Estimated by a model fitted to DFT

According to ML-estimated HSE, interstitial oxygen complexed with oxygen-site gallium in monoclinic ZrO2 has a binding energy (positive if they attract) (Ga_O(0) + O_i(-2) → Ga_O–O_i(-2)) of 1.22 eV.
According to ML-estimated HSE, sulfur-site chlorine complexed with molybdenum-site calcium in 2H-MoS2 has a binding energy (positive if they attract) (between neutral defects) of 1.97 eV.
At the ML-estimated HSE level, a nitrogen vacancy complexed with silicon-site tungsten in Si2N2O (Cmc21) shows a binding energy (positive if they attract) (Fermi level at the conduction band's bottom) of 1.02 eV.
According to surrogate HSE, an iron interstitial complexed with gallium-site indium in beta-Ga2O3 (C2/m) has a binding energy (positive if they attract) (In_Ga(0) + Fe_i(+2) → In_Ga–Fe_i(+2)) of -0.03 eV.
At the surrogate HSE level, Cu on W's site next to La on W's site in 2H-WSe2 (P63/mmc) shows a binding energy (positive if they attract) (Cu_W(0) + La_W(+1) → Cu_W–La_W(+1)) of 1.25 eV.
At the ML-HSE level, strontium-site nickel complexed with titanium-site copper in tetragonal SrTiO3 (I4/mcm) shows a binding energy (positive if they attract) (Cu_Ti(-1) + Ni_Sr(0) → Cu_Ti–Ni_Sr(-1)) of 0.31 eV.
According to ML-predicted HSE, a sodium interstitial complexed with hafnium-site lutetium in monoclinic HfO2 (P21/c) has a binding energy (positive if they attract) (Lu_Hf(-1) + Na_i(0) → Lu_Hf–Na_i(-1)) of 0.19 eV.
At the ML-HSE level, an aluminum vacancy complexed with aluminum-site iron in corundum (Al2O3) shows a binding energy (positive if they attract) (between neutral defects) of 1.02 eV.
According to estimated HSE, interstitial nitrogen complexed with aluminum-site magnesium in AlN has a binding energy (positive if they attract) (Mg_Al(-1) + N_i(+1) → Mg_Al–N_i(0)) of 1.02 eV.
At the estimated HSE level, magnesium-site lanthanum complexed with magnesium-site beryllium in MgO shows a binding energy (positive if they attract) (Be_Mg(-1) + La_Mg(+1) + e⁻ → Be_Mg–La_Mg(-1)) of 1.12 eV.
At the surrogate HSE level, boron-site magnesium complexed with boron-site calcium in h-BN shows a binding energy (positive if they attract) (Ca_B(+1) + Mg_B(+1) → Ca_B–Mg_B(+2)) of 1.57 eV.
At the ML-estimated HSE level, a substitutional bismuth dopant complexed with a substitutional silver dopant in Si shows a binding energy (positive if they attract) (between neutral defects) of 1.16 eV.
At the estimated HSE level, a chromium interstitial complexed with gallium-site carbon in GaN shows a binding energy (positive if they attract) (between neutral defects) of 2.43 eV.
At the ML-estimated HSE level, a hafnium vacancy complexed with zirconium-site arsenic in HfZrO4 (Pc) (alloy with ordered site occupancy) shows a binding energy (positive if they attract) (between neutral defects) of 2.96 eV.
At the ML-predicted HSE level, a substitutional zinc dopant complexed with a substitutional phosphorus dopant in C (Fd-3m) shows a binding energy (positive if they attract) (between neutral defects) of 4.34 eV.
At the surrogate HSE level, indium-site strontium complexed with oxygen-site chlorine in c-In2O3 shows a binding energy (positive if they attract) (Cl_O(+1) + Sr_In(-1) → Cl_O–Sr_In(0)) of 0.52 eV.